Surrogate-model predictions

Task: estimate the ML-predicted HSE06 result for a nearest-neighbor pair of an O_C substitution and Na at a C site in 4H-SiC (remark: shallow levels aren't counted).
Answer: (0/-1) level measured from the valence band maximum 2.6 eV

Task: estimate the estimated HSE06 result for a complex of substitutional silver on the aluminum sublattice and an indium atom occupying an aluminum site in α-Al2O3 (R-3c) (remark: shallow levels aren't counted).
Answer: ε(+2/+1) − E_V 0.08 eV

Task: estimate the ML-HSE06 result for a nearest-neighbor pair of a W_Hf substitution and an Ag atom occupying a Hf site in HfO2 (Pca21).
Answer: binding energy (positive if they attract) (between neutral defects) 4.97 eV

Task: estimate the estimated HSE06 result for a complex of Te at a N site and a Cr_i interstitial in wurtzite GaN.
Answer: equilibrium binding energy at the conduction band's bottom 0.41 eV